Surrogate-model predictions

compound	symmetry	system	functional	remark	result
wurtzite AlN	P63mc	nearest-neighbour pair of a single Sn atom replacing Al and Zr occupying one Al site	ML-HSE06	shallow levels aren't counted	transition level above valence band (+2/0) 3.65 eV
monoclinic HfO2	-	Mn occupying one Hf site directly beside substitutional Te on the O site	estimated HSE06	shallow levels aren't counted	+3/+2 level relative to the VBM 1.43 eV
β-Si3N4	-	Ti in place of one Si atom beside Sc substituting for Si	ML-estimated HSE06	shallow levels aren't counted	transition level above valence band (-1/-2) 4.25 eV
alpha-BeO	-	nearest-neighbour configuration of the Na interstitial and the Mo-on-Be substitution	ML-estimated HSE06	shallow levels aren't counted	+3/+2 thermodynamic level (from VBM) 3.15 eV